Machine-learning estimates, not calculations

ML-estimated HSE06 predicts that the In_Hf-Nb_Hf complex in monoclinic HfO2 in P21/c (remark: shallow levels aren't counted) has a transition level above valence band (0/-1) of 4.02 eV.
ML-predicted HSE06 gives S in place of one C atom beside Pd substituting for C in 4H-SiC a binding energy with pair and constituents neutral of 2.42 eV.
ML-estimated HSE06 predicts that Br on O's site next to interstitial O in α-Al2O3 (remark: shallow levels aren't counted) has a (+3/+2) level measured from the valence band maximum of 0.34 eV.
ML-HSE06 predicts that substitutional Ga on the P site in the first coordination shell of the Y-on-In substitution in zinc-blende InP in F-43m has a reaction energy gain for Ga_P(+2) + Y_In(0) → Ga_P–Y_In(+2) of 0.26 eV.
ML-predicted HSE06 gives the Ga_Si-Zn_Si complex in ZrSiO4 in I41/amd a fixed-charge binding energy (q = 0) of 0.59 eV.
ML-r2SCAN predicts that C(i)(+2) in Sc2O3 (bixbyite) has a kinetic barrier to long-range diffusion of 1.61 eV.
estimated HSE06 gives Ta(i) with charge +2 in zinc-blende AlAs a rate-limiting migration barrier of 1.84 eV.
ML-predicted HSE06 predicts that the Se_Si-Na_i pair in diamond cubic Si in Fd-3m (remark: shallow levels aren't counted) has a E(+2/+1) − E_VBM of 0.21 eV.
ML-predicted HSE06 predicts that the nearest-neighbour configuration of the Ca-on-Zr substitution and the Ga_O substitutional defect in monoclinic ZrO2 in P21/c has a fixed-charge binding energy for Ca_Zr(-2) + Ga_O(+3) → Ca_Zr–Ga_O(+1) of 1.95 eV.
surrogate r2SCAN gives migration of interstitial palladium in ZnSe in F-43m (zinc-blende, charge +1) a diffusion barrier of 0.26 eV.
ML-estimated HSE06 predicts that the Nb_Si-O_i complex in beta-Si3N4 has a pair binding energy for a Fermi level at mid-gap of 2.51 eV.
ML-r2SCAN predicts that interstitial Mo atoms in charge state +2 in bixbyite In2O3 has a rate-limiting migration barrier of 1.86 eV.
ML-estimated HSE06 predicts that a nearest-neighbor pair of Si substituting for Zr and N at an O site in HfZrO4 in Pc (an ordered alloy) (remark: shallow levels aren't counted) has a +7/+5 level below the conduction band minimum of 4.71 eV.
ML-HSE06 predicts that the Ge-on-Ga substitution immediately neighbouring Mn substituting for Ga in wurtzite GaN (remark: shallow levels aren't counted) has a location of ε(+2/+1) above the valence band edge of 0.41 eV.
surrogate HSE06 predicts that a vacancy left by a missing N atom immediately neighbouring Ca substituting for B in bulk hexagonal BN has a binding energy (positive if they attract) (Ca_B(-1) + v_N(0) → Ca_B–v_N(-1)) of 3.84 eV.
ML-r2SCAN predicts that the -1 state of Co_i in SiGe in F-43m (ordered zinc-blende) has a migration energy of 0.55 eV.
ML-estimated HSE06 gives Si substituting As and migrating via a As vacancy in the -2 charge state in zinc-blende GaAs a long-range migration barrier of 2.71 eV.
surrogate HSE06 predicts that Ag interstitial in charge state 0 in C (diamond-cubic) has a rate-limiting migration barrier of 1.75 eV.
ML-predicted HSE06 predicts that a complex of substitutional As on the In sublattice and Mg substituting for In in InGaZnO4 in P2/m (an ordered alloy) has a reaction energy gain for As_In(+2) + Mg_In(-1) → As_In–Mg_In(+1) of 0.78 eV.
estimated HSE06 gives S on interstitial sites in charge state 0 in Y2O3 in Ia-3 (bixbyite) a hopping barrier for long-range diffusion of 1.36 eV.
ML-predicted HSE06 gives a complex of Cu at an interstitial site and Si occupying one Zn site at nearest-neighbour separation in wurtzite ZnO a pair binding energy at total charge +3 of -1.01 eV.
surrogate HSE06 gives the 0 state of Cr(i) in ZnTe in F-43m (zinc-blende) a rate-limiting migration barrier of 0.65 eV.
ML-predicted HSE06 predicts that Sb substituting for Ge paired with a C_i interstitial in rutile GeO2 in P42/mnm (remark: shallow levels aren't counted) has a +2/+1 thermodynamic level (from VBM) of 2.39 eV.
estimated HSE06 gives Lu on La's site next to interstitial F in hexagonal La2O3 a neutral binding energy of 0.2 eV.